{"formula": "interface between Ni(111) and scheelite-structured PbWO4(001)", "xc": "ML-r2SCAN+rVV10 with HSE06 band edges", "electron Schottky barrier [eV]": 1.58}
{"formula": "interface between Os(0001) and lithiophosphate-structured Li3PO4(010)", "xc": "ML-r2SCAN+rVV10 with HSE06 band edges", "electron Schottky barrier [eV]": 4.33}
{"formula": "interface between Sb(0001) and TiO2-terminated cubic perovskite-structured SrTiO3(001)", "xc": "ML-r2SCAN+rVV10 with HSE06 band edges", "electron Schottky barrier [eV]": 1.06}
{"formula": "interface between Pd(111) and wolframite-structured InTaO4(010)", "xc": "ML-r2SCAN+rVV10 with HSE06 band edges", "electron Schottky barrier [eV]": 2.38}